Learned estimates of DFT results for real and hypothetical materials

We ran ML-DD-r2SCANH with r2SCAN's spin-orbit coupling on SnAs₄S₇ in P2₁/m and found that its predicted electronic band gap is 1.19 eV.
When Gd2SbO2 in I4/mmm is calculated with ML-PBEsol, the bulk resistivity at room temperature is 29.2 μΩ-cm.
When the Cu_Hf–Hf_Cu double antisite in Cu₂HfO₄ in Imma (charge: 0) is calculated with ML-r2SCAN+U, the formation energy of a close antisite pair is 1.14 eV.
We ran ML-r²SCAN on the (001) surface plane of InRuTl₄ in I4/mcm and found that its E_vac − EF is 3.62 eV.
We ran ML-HSE06 on K₂Hg₂Sb₂Se₃S₃ in Pnma and found that its predicted electronic band gap is 2.17 eV.
We ran ML-HSE06 on amorphous Si₀.₅₉Mg₀.₂₉Ti₀.₁₂O₁.₀₂N₀.₄₆ (remark: a learned potential made the glass) and found that its predicted bandgap energy with band tails included is 3.33 eV.
We ran ML-r²SCAN on MgZr₂Pd₂ in P4/mbm and found that its bulk modulus B is 123 GPa.
We ran ML-r2SCAN+U on KFe(SeO₄)₂ in C2/m (remark: without LO-TO splitting) and found that its ω_max(Γ) is 980 cm-1.
We ran ML-r²SCAN on LiZn(SeO₄)F in I4̄m2 and found that its bulk modulus B is 71 GPa.
We ran ML-r2SCAN and r2SCAN+rVV10 on Cd₂Sn₂As₃P in C2 and found that its high-frequency dielectric constant is 13.5.
We ran ML-r²SCAN on a neutral Pd vacancy in Pd4Ni5Al10 in I4/m (Pd-rich) and found that its defect formation enthalpy ΔHf is 1.69 eV.
We ran ML-r²SCAN on a-La₀.₅₈Y₀.₄₂O₀.₇₈₂N₀.₄₇₉ (remark: a learned potential made the glass) and found that its formation energy E_f is -2.36 eV per atom.
We ran ML-r²SCAN on Hf₂Fe₃Ni₃B₉ in I4/mmm and found that its plasma energy is 2.12 eV.
We ran ML-HSE06 on Ca₆HfP₂S₁₃ in P1 and found that its predicted electronic band gap is 3.04 eV.
We ran ML-HSE06 on S vacancy in LiYTeS in R3m (remark: further charges may be stable) and found that its acceptor level (0/−1) above Ev is 1.90 eV.
When K2O2 in Immm is calculated with ML-HSE06, the formation energy from the elements is -1.05 eV per atom.
When the Ba_{Sr} defect in strontium tellurate in Pbcn (in the growth that favours it most) is calculated with ML-r2SCAN with HSE06 band edges (remark: further charges may be stable), the energy of defect formation with the Fermi level at the gap centre is 0.22 eV.
When TaZr₄ in C2/c is calculated with ML-r2SCAN+rVV10, the bulk modulus B is 108 GPa.
We ran ML-r2SCAN+rVV10 with HSE06 band edges on the NaI(100) (Fm3̄m)/BaSrTi₂O₆(110) (I4mm) [perovskite (100)] heterojunction and found that its valence-band edge of the film above that of the substrate is 1.84 eV.
We ran ML-r²SCAN on amorphous SiO₂-ZrO₂-K₂O (molar ratio 55.4:35.9:8.7) (remark: a learned potential made the glass) and found that its dielectric constant κ (static) is 8.5.
We ran ML-DD-RSH-CAM with spin-orbit coupling on Nd₄Se₃S₃ in Pmc2₁ (remark: 4f levels left out) and found that its predicted electronic band gap is 1.45 eV.
We ran an ML model of the study of a defect (r2SCAN, against HSE06's band edges) on the Hᵢ defect in Cu₂In₂SeS₃ in C2 (remark: further charges may be stable) and found that its defect formation energy E_f (EF at midgap, most favorable chemical potentials) is 1.36 eV.
When a Zn(0001) (P6₃/mmc)/SrGeO₃(001) (P2₁2₁2₁) stack is calculated with ML-r2SCAN+rVV10 (remark: this method failed a lab check), the W_sep is 0.56 J/m².
When the Cr(110)/Hf-terminated orthorhombic perovskite-structured SrHfO₃(010) interface is calculated with ML-r2SCAN+rVV10 (remark: this method failed a lab check), the W_sep is 1.75 J/m².
We ran ML-HSE06 with spin-orbit coupling where it matters, over all directions on Sn₃Sb₂Se₉ in P31m (carriers: electrons) and found that its me* is 0.32 mₑ.
We ran ML-r2SCAN with HSE06's shift on amorphous Y₂O₃-Al₂O₃-ZrO₂-HfO₂ (molar ratio 55.1:14.4:22:8.5) (remark: a learned potential made the glass; this method failed a lab check) and found that its predicted Tauc gap energy ET is 5.42 eV.
When the (2̄11) surface plane of Ni₇SnTa₁₆O₄₈ in P1̄ is calculated with ML-r2SCAN+U, the specific surface energy is 1.24 J/m².
We ran ML-r²SCAN on SrHo₂SnO₆ in C2/m and found that its κL (avg., isotopically pure, 300 K, r2SCAN-BTE) is 6.2 W/m·K.
We ran ML-r2SCAN+rVV10 on Cs₂Sr₁₂Si₃As₁₄ in P4̄3n and found that its predicted electronic band gap is 0.95 eV.
We ran ML-r2SCAN+rVV10 on the Ru(0001)/K2NiF4-structured Sr₂TiO₄(001) interface (remark: this method failed a lab check) and found that its W_sep is 1.03 J/m².
We ran ML-r2SCAN with HSE06 band edges on Si on Al's site in GaAl3As4 in P-43m (in the growth that favours it most) (remark: further charges may be stable) and found that its energy of defect formation with the Fermi level at the gap centre is 0.25 eV.
When bilayer NbCoTe4 is calculated with ML-r2SCAN+rVV10 (remark: this method failed a lab check), the work of separation W_sep is 0.365 J/m².